KBr (100) [Fm$\bar{3}$m]/ZrTe (10$\bar{1}$0) [P$\bar{6}$m2] interface; ML-r²SCAN+rVV10 (remark: this method failed a lab check); work of interfacial separation: 0.2 J m-2
Ag3BaGeTe4 [C2]; ML-r2SCAN; free-carrier plasma frequency: 1.5 eV
SiO$_{2}$/HfO$_{2}$ (amorphous, dipole layer: Mo oxide, cation dose: 10.9×10¹⁴/cm²); ML-r2SCAN (remark: a learned potential made the glass; this method failed a lab check; the HfO2 is largely crystalline); ΔV$_{th}$: -0.25 V
Ir/O-terminated diamond (111) contact; ML-r²SCAN with HSE06 band edges (remark: this method failed a lab check); n-type barrier height: 3.6 eV
CuMgPu$_{2}$Te$_{4}$O$_{16}$ [#2]; ML-r²SCAN+rVV10; ΔH$_{f}$: -1.8 eV per atom
melt-quenched amorphous Mg$_{0.41}$Al$_{0.38}$Si$_{0.21}$O$_{1.4}$; an ML model of a learned potential; dens.: 2.8 g/cm3
Sn$_{35}$N$_{36}$ [#123]; ML-r2SCAN; predicted energy band gap: 0.0 eV
melt-quenched amorphous Al$_{0.85}$Zr$_{0.09}$Pb$_{0.06}$O$_{1.51}$; ML-r²SCAN with HSE06's shift (remark: a learned potential made the glass; this method failed a lab check); predicted optical gap E$_{opt}$ from Tauc extrapolation: 5.1 eV
amorphous Co76Ca24 oxynitride with 40% N; ML-r²SCAN+rVV10 (remark: a learned potential made the glass); elastic modulus: 92 GPa
Au$_{2}$Pt$_{3}$IrGa$_{8}$Sr$_{5}$ [#5]; ML-r2SCAN; shear modulus μ: 27 GPa
Ir$_{2}$SnSrO$_{6}$ [#12]; ML-r2SCAN; shear modulus μ: 47 GPa
(01$\bar{1}$)-oriented Ti$_{7}$SiNb$_{8}$Sb$_{8}$O$_{48}$ surface [#1]; ML-r2SCAN; specific surface energy: 0.8 J m-2